# Values estimated by a neural network

compound	space group	case	theory	remark	result
Ir₈Si₅ (iridium silicide)	Pm3̄m	-	ML-r²SCAN	-	bulk resistivity at room temperature 14.4 uOhm cm
Rb₂TlSr₂F₇ (rubidium thallium strontium fluoride)	I4/mmm	-	ML-r²SCAN	-	hole effective mass 3.4 mₑ
As₁₃Co₄La₂Lu₃Zr₆	Fmmm	(1 5 1) slab	ML-r²SCAN	-	surface energy γ 1.14 J/m2
amorphous Pb76Ta24 oxide	-	-	ML-r²SCAN	a learned potential made the glass	dielectric constant κ (static) 22.0
intermetallic La₃Pt₄Ga₇	C2/m	-	ML-r2SCAN+rVV10	-	modulus of rigidity 34.9 GPa
potassium metasilicate	P2₁2₁2₁	(0 1 0) slab, from the bulk band edges	ML-r²SCAN	-	IP 3.94 eV
ZnSn₂Sb₂ (zinc tin antimonide)	P3m1	(011̄3) slab	ML-r2SCAN+rVV10	-	electron work function 4.40 eV
KHoBeF₆ (potassium holmium beryllium fluoride)	P2₁/m	-	ML-r²SCAN	-	high-frequency dielectric constant ε_∞ 2.12